| formula | symmetry | case | theory | result |
|---|---|---|---|---|
| Al2 As1 Ge1 Sc4 | P2/m | - | ML-r²SCAN | DOS at EF with SOC 0.425 per eV per atom |
| Al1 Ca1 Ga3 Ir1 | Pmma | - | ML-r²SCAN | reflectivity at 450 nm 56.9 % |
| Zn11In4Ru3W6Au | P4/mmm | - | ML-r²SCAN | Re(ε) at 633 nm 3.3 |
| C12K12CdO6 | C2221 | - | ML-r²SCAN+rVV10 shifted to the HSE06 gap | estimated onset energy in excess of the band gap Eg 0.101 eV |
| O5 Rb1 Si1 V1 | C2/c | - | ML-HSE | birefringence magnitude 0.230 |
| Li1 Se2 Y1 | R-3m | - | ML-r²SCAN | pressure derivative of the band gap -88 meV/GPa |
| Au1 Sc1 Zn2 | F-43m | - | ML-r²SCAN | energy of formation including the spin-orbit interaction -0.51 eV atom⁻¹ |
| Ge1 Li8 O6 | P63cm | (11-20) face | ML-r²SCAN | azimuthally averaged tensile surface stress 0.32 N/m |